CdBi (C2/m) by ML-r2SCAN+rVV10 → reflectance (550 nm) 66.1 %